- BiBa3P in Pmmn, No. 59: ML-r²SCAN+rVV10 hole effective mass 0.66 mₑ
- Mg4RbSb3 in R-3m, No. 166: ML-r²SCAN+rVV10 hole effective mass 0.58 mₑ
- K3Na3Be4Zn2As6 in C2/m, (20-1) surface: ML-r2SCAN surface energy γ 0.44 J m-2
- InMgAuTe3 in C2221, No. 20, V_Te^{0}, Te-rich regime: ML-HSE06 formation energy E_f 1.81 eV
- crystalline TaVC2 on top of amorphous HfO2, with 2 O/nm² at the interface: ML-r2SCAN (remark: a learned potential made the glass) unrelaxed work of separation 3.01 J m-2
- FeLaSe3 in R-3c, No. 167, (10-11) slab, from the bulk band edges: ML-HSE06 ionization potential (IP) 5.52 eV
- Ca0.5Pb0.5Hf0.5Ti0.5O3/CaHf0.75Ti0.25O3 heterojunction, coherently strained to (001)-oriented SrHf0.5Ge0.5O3: an ML model of a dielectric-dependent hybrid + SOC (remark: this method failed a lab check) VBO (Ca0.5Pb0.5Hf0.5Ti0.5O3 − CaHf0.75Ti0.25O3) 1.49 eV
- In0.5625Ga0.4375As/In0.0625Al0.3125Ga0.625As0.125Sb0.875 heterojunction, coherently strained to (001)-oriented InP: ML-HSE06 + SOC (remark: this method failed a lab check) VBO (In0.5625Ga0.4375As − In0.0625Al0.3125Ga0.625As0.125Sb0.875) -0.64 eV